Surrogate-model predictions

When A15 W(110) on cubic LuMg(110) is calculated with ML-r2SCAN+rVV10, the work of separation is 3.73 J/m².
We ran ML-r2SCAN+rVV10 on hexagonal Sr(0001) on orthorhombic MgTi2O5(001) (remark: this method failed a lab check: work of separation) and found that its work of separation is 1.67 J/m².